Machine-learning estimates, not calculations

PtCoO₂(011̄2)/AuBr(001) interface; estimated r2SCAN+rVV10 (remark: this method failed a lab check: work of separation); work of separation (WoS) 0.43 J m-2
Ni₂B(110)/Cu₂CdSiTe₄(110) interface; estimated r2SCAN+rVV10 (remark: this method failed a lab check: work of separation); work of separation (WoS) 2.21 J m-2
Pb(110)/FeRh(110) interface; estimated r2SCAN+rVV10; work of separation (WoS) 1.97 J m-2
Ni(100)/BiInO₃(100) interface; estimated r2SCAN+rVV10 (remark: this method failed a lab check: work of separation); work of separation (WoS) 2.01 J m-2
HfGe₂(010)/NaN₃(011̄2) interface; estimated r2SCAN+rVV10 (remark: this method failed a lab check: work of separation); work of separation (WoS) 0.84 J m-2
Rh₂P(100)/CuAl₂(101) interface; estimated r2SCAN+rVV10; work of separation (WoS) 4.59 J m-2
FeNi₃(110)/TlBiS₂(101̄4) interface; estimated r2SCAN+rVV10 (remark: this method failed a lab check: work of separation); work of separation (WoS) 2.59 J m-2
HfW₂(111)/Bi(011̄2) interface; estimated r2SCAN+rVV10; work of separation (WoS) 3.15 J m-2
Ce(001)–YB₂(101̄1) (aluminium diboride type) interface; estimated r2SCAN+rVV10 (remark: this method has passed no lab check, and failed one on pairs that react); interfacial cleavage energy 2.53 J m-2
TaAs(101)/V₃Sb(111) interface; estimated r2SCAN+rVV10; work of separation (WoS) 3.78 J m-2
I4/mmm MoSi2(101) on Im-3m Nb(110); estimated r2SCAN+rVV10; work of separation (WoS) 4.35 J m-2
Mo(110) on PtSi(210) (MnP structure); estimated r2SCAN+rVV10 (remark: this method has passed no lab check, and failed one on pairs that react); interfacial cleavage energy 3.61 J m-2
CaSb₂O₆(101̄1)/MgGeAs₂(110) interface; estimated r2SCAN+rVV10; work of separation (WoS) 1.09 J m-2
MgBr₂(0001)/Ge₂Sb₂Te₅(0001) interface; estimated r2SCAN+rVV10; work of separation (WoS) 0.21 J m-2
In(101)–MoO₂(1̄01) (tugarinovite type) interface; estimated r2SCAN+rVV10 (remark: this method has passed no lab check, and failed one on pairs that react); interfacial cleavage energy 0.75 J m-2
Pnnm NiSb2(010) on P63/mmc La(0001); estimated r2SCAN+rVV10; work of separation (WoS) 2.85 J m-2